Surrogate-model predictions

Fm-3m HfB12(100) on P63/mmc Mg(10-10) | ML-estimated r2SCAN+rVV10 | ideal work of separation (W_sep) 2.74 J/m^2